Estimated by a model fitted to DFT

## 4H-SiC, interstitial F in the first coordination shell of an extra Cr atom between lattice sites
ML-estimated HSE06 results
complex binding energy, Cr_i(+2) + F_i(+1) → Cr_i–F_i(+3): 0.07 eV

## quartz (SiO2) (space group P3221), Ca on Si's site next to Lu on Si's site
ML-estimated HSE06 results
complex binding energy, Ca_Si(0) + Lu_Si(-1) → Ca_Si–Lu_Si(-1): 1.75 eV

## monoclinic ZrO2, Ta on Zr's site next to interstitial N
ML-predicted HSE06 results
neutral-state association energy: 2.41 eV

## β-Ga2O3 (space group C2/m), Ag at a site normally held by Ga in the first coordination shell of the Mo_Ga substitutional defect
ML-estimated HSE06 results
binding energy evaluated at the conduction band's bottom: 0.14 eV

## zinc-blende BAs, B vacancy as a nearest neighbour of a single Cd atom replacing B
ML-HSE06 results
binding energy of the complex formed via Cd_B(+1) + v_B(0) → Cd_B–v_B(+1): 1.48 eV

## hexagonal La2O3, first-neighbour pair formed by substitutional Na on the La site and Y at a site normally held by La
estimated HSE06 results
binding energy of the pair in charge state 0: 0.35 eV

## wurtzite GaN, missing N atom next to interstitial F
ML-estimated HSE06 results
complex binding energy, v_N(+1) + F_i(+1) → v_N–F_i(+2): 2.65 eV

## cuprite Cu2O, interstitial Fe beside Y on the Cu site
surrogate HSE06 results
binding energy associated with Y_Cu(+1) + Fe_i(+1) → Y_Cu–Fe_i(+2): -0.13 eV

## baddeleyite-type HfO2, substitutional scandium on the hafnium sublattice beside substitutional boron on the hafnium sublattice
surrogate HSE06 results
complex binding energy for total charge -3: -0.19 eV

## hafnon (HfSiO4), As on Hf's site next to W on Si's site
ML-estimated HSE06 results
reaction energy gain for As_Hf(-3) + W_Si(-2) → As_Hf–W_Si(-5): 0.08 eV

## sinoite (Si2N2O), nearest-neighbor pair of a Fe atom at an interstitial site and a missing O atom
ML-estimated HSE06 results
complex binding energy, v_O(0) + Fe_i(0) → v_O–Fe_i(0): 1.36 eV

## SiGe, ordered as zinc blende (the real alloy is random), Pt_Ge-V_Ge pair
ML-predicted HSE06 results
fixed-charge binding energy for Pt_Ge(0) + v_Ge(0) → Pt_Ge–v_Ge(0): 1.06 eV

## CuAu-I ordered InGaAs2 (space group P-4m2), Ni on In's site next to Zn on Ga's site, an ordered alloy
ML-HSE06 results
equilibrium binding energy at mid-gap: -0.15 eV

## diamond cubic Si (space group Fd-3m), single K interstitial adjacent to interstitial Si
estimated HSE06 results
defect-pair binding energy for K_i(+1) + Si_i(-1) → K_i–Si_i(0): 1.05 eV

## GaSb (gallium antimonide), N dopant on a Sb site neighboring an interstitial vanadium atom
surrogate DFT-HSE06 results
pair binding energy for neutral pair from neutral constituents (isolated defects minus complex): 0.56 eV

## diamond, nearest-neighbour configuration of Sn on the C sublattice and the K interstitial
surrogate HSE06 results
pair binding energy for a Fermi level at the valence band's top: -0.07 eV

## cubic Y2O3 (space group Ia-3), one Fe atom in place of a host Y atom paired with Sn at a site normally held by Y at nearest-neighbour distance
ML-HSE06 results
stabilization energy of the pair in Fe_Y(-1) + Sn_Y(-1) → Fe_Y–Sn_Y(-2): 0.15 eV

## bixbyite In2O3 (space group Ia-3), complex of Y substituting for In and the W_In substitutional defect at nearest-neighbour separation
ML-predicted HSE06 results
fixed-charge binding energy for W_In(+3) + Y_In(0) → W_In–Y_In(+3): 0.1 eV

## zinc-blende CdTe, nearest-neighbor pair of Sn substituting for Cd and In on the Cd site
estimated HSE06 results
complex binding energy, In_Cd(+1) + Sn_Cd(+2) → In_Cd–Sn_Cd(+3): -0.47 eV

## zinc-blende InP, nearest-neighbor pair of Ta at an In site and a Sr atom occupying an In site
ML-predicted HSE06 results
binding energy (positive if they attract) (Sr_In(-1) + Ta_In(+1) → Sr_In–Ta_In(0)): 0.43 eV

## beta-Si3N4, first-neighbour pair formed by the Ag_Si substitutional defect and Ag at a site normally held by Si
ML-predicted HSE06 results
binding energy (positive if they attract) (Ag_Si(0) + Ag_Si(+1) → Ag_Si–Ag_Si(+1)): 0.79 eV

## θ-Al2O3, nearest-neighbour configuration of one Li atom in an interstitial position and substitutional Lu on the Al site
ML-predicted HSE06 results
charge-conserving binding energy for Lu_Al(0) + Li_i(-1) → Lu_Al–Li_i(-1): 0.83 eV

## fluorite CaF2, complex of a S_F substitution and a Sc atom occupying a Ca site
ML-HSE06 results
binding energy with the Fermi level at the conduction band's bottom: 0.3 eV

## wurtzite ZnO, 1NN complex of a single C interstitial with an extra N atom between lattice sites
estimated HSE06 results
complex binding energy, C_i(+1) + N_i(0) → C_i–N_i(+1): 2.71 eV